Estimated by a model fitted to DFT

- tungsten diboride (0001) [P6₃/mmc] on platinum silicide (011) [Pnma]: estimated r2SCAN+rVV10 work of separation 4.01 J/m²
- YPt₃(100) [Pm3̄m] on tantalum(111) [Im3̄m]: estimated r2SCAN+rVV10 work of separation 5.79 J/m²
- Nb₃Si₂(100) [P4/mbm] on Cu₃VS₄(100) [P4̄3m]: estimated r2SCAN+rVV10 (remark: this method failed a lab check: work of separation) work of separation 2.19 J/m²
- zirconium(101̄1) [P6₃/mmc] on tantalum iridium telluride (001) [Pmn2₁]: estimated r2SCAN+rVV10 work of separation 1.91 J/m²
- PtIn₂(111) [Fm3̄m] on chromium dioxide (101) [P4₂/mnm]: estimated r2SCAN+rVV10 work of separation 1.43 J/m²
- zirconium carbide (100) [Fm3̄m] on MgCu₂(110) [Fd3̄m]: estimated r2SCAN+rVV10 work of separation 2.68 J/m²
- P63/mcm Mn5Ge3(10-10) on P-421m BaS3(001): estimated r2SCAN+rVV10 (remark: this method failed a lab check: work of separation) work of separation 1.47 J/m²
- film of CuAu(101) on titanium dioxide (101) (rutile type): estimated r2SCAN+rVV10 (remark: this method failed a lab check: a work of adhesion's change between two substrates) work of separation 0.81 J/m²
- Pm-3m SrMg(110) on Fm-3m Au(100): estimated r2SCAN+rVV10 work of separation 2.62 J/m²
- I4/mcm Co2B(101) on Pn-3m Ag2O(110): estimated r2SCAN+rVV10 (remark: this method failed a lab check: work of separation) work of separation 2.51 J/m²
- Im-3m V(100) on Fm-3m HoAs(100): estimated r2SCAN+rVV10 work of separation 2.65 J/m²
- cesium peroxide (010) [Immm] on KInTe₂(100) [I4/mcm]: estimated r2SCAN+rVV10 work of separation 0.34 J/m²